Estimated by a model fitted to DFT

crystal & method & remark & result \\
\hline
cubic CoAl(110)/orthorhombic YSi(001) junction & surrogate r2SCAN+rVV10 & - & work per unit area to separate the interface into two free surfaces 2.7 J/m² \\
tetragonal TiAl(110)/cubic Cu₂O(110) junction & surrogate r2SCAN+rVV10 & this method failed a lab check: work of separation & work per unit area to separate the interface into two free surfaces 3.1 J/m² \\
cubic ZrRu(100)/rhombohedral LaAlO₃(011̄2) junction & surrogate r2SCAN+rVV10 & this method failed a lab check: work of separation & work per unit area to separate the interface into two free surfaces 1.6 J/m² \\
cubic PdSb₂(111)/trigonal MgO₂H₂(0001) junction & surrogate r2SCAN+rVV10 & this method failed a lab check: work of separation & work per unit area to separate the interface into two free surfaces 0.4 J/m² \\
orthorhombic Cu₂SnTe₃(101)/hexagonal Zr₂InN(0001) junction & surrogate r2SCAN+rVV10 & - & work per unit area to separate the interface into two free surfaces 2.7 J/m² \\
cubic LuN(100)/cubic NaBr(100) junction & surrogate r2SCAN+rVV10 & - & work per unit area to separate the interface into two free surfaces 0.4 J/m² \\
hexagonal Cd(0001)/cubic V₃Sb(111) junction & surrogate r2SCAN+rVV10 & - & work per unit area to separate the interface into two free surfaces 2.2 J/m² \\
cubic LaRu₂(111)/hexagonal Zr(0001) junction & surrogate r2SCAN+rVV10 & - & work per unit area to separate the interface into two free surfaces 2.8 J/m² \\
film of CoAl(110) on scheelite-structured BaWO₄(001) & surrogate r2SCAN+rVV10 & this method failed a lab check: a work of adhesion's change between two substrates & reversible work per unit area to separate the interface into two free surfaces 0.5 J/m² \\
cubic YPt₂(110)/orthorhombic MoO₃(100) junction & surrogate r2SCAN+rVV10 & this method failed a lab check: work of separation & work per unit area to separate the interface into two free surfaces 2.3 J/m² \\
rhombohedral PtCoO₂(112̄0)/cubic ThN(111) junction & surrogate r2SCAN+rVV10 & - & work per unit area to separate the interface into two free surfaces 4.5 J/m² \\
orthorhombic FeAl₆(100)/cubic NdMg₂(110) junction & surrogate r2SCAN+rVV10 & - & work per unit area to separate the interface into two free surfaces 2.4 J/m² \\
TiSi₂(010) [Fddd]/cubic CsCl(100) junction & surrogate r2SCAN+rVV10 & this method failed a lab check: work of separation & work per unit area to separate the interface into two free surfaces 0.6 J/m² \\
rhombohedral InSe(0001)/orthorhombic AgCuS(100) junction & surrogate r2SCAN+rVV10 & - & work per unit area to separate the interface into two free surfaces 0.3 J/m² \\
cubic Nb₃Au(100)/orthorhombic ZrSi₂(021) junction & surrogate r2SCAN+rVV10 & - & work per unit area to separate the interface into two free surfaces 3.5 J/m² \\
orthorhombic Cu₂SnTe₃(101)/cubic Nb₃Te(111) junction & surrogate r2SCAN+rVV10 & - & work per unit area to separate the interface into two free surfaces 2.8 J/m² \\
cubic Li₃Sb(110)/cubic Si(100) junction & surrogate r2SCAN+rVV10 & - & work per unit area to separate the interface into two free surfaces 1.4 J/m² \\
Cmcm SrSn(010) on Pm-3m FeNi3(111) & surrogate r2SCAN+rVV10 & - & work per unit area to separate the interface into two free surfaces 1.8 J/m² \\
Fm-3m Cs2PbCl6(111) on Pmn21 Cu3PSe4(010) & surrogate r2SCAN+rVV10 & - & work per unit area to separate the interface into two free surfaces 0.3 J/m² \\
cubic ZrW₂(110)/monoclinic Nb₂O₅(100) junction & surrogate r2SCAN+rVV10 & this method failed a lab check: work of separation & work per unit area to separate the interface into two free surfaces 3.2 J/m² \\
W(110) [Im3̄m]/orthorhombic SrZnO₂(100) junction & surrogate r2SCAN+rVV10 & this method failed a lab check: work of separation & work per unit area to separate the interface into two free surfaces 1.8 J/m² \\
hexagonal Sc₅Si₃(0001)/cubic Ir(111) junction & surrogate r2SCAN+rVV10 & - & work per unit area to separate the interface into two free surfaces 4.6 J/m² \\
P21/m Bi2In4S9(001) on Fm-3m SrF2(110) & surrogate r2SCAN+rVV10 & - & work per unit area to separate the interface into two free surfaces 0.7 J/m² \\
cubic K₂Se(111)/TiO₂(101) [P4₂/mnm] junction & surrogate r2SCAN+rVV10 & - & work per unit area to separate the interface into two free surfaces 0.3 J/m² \\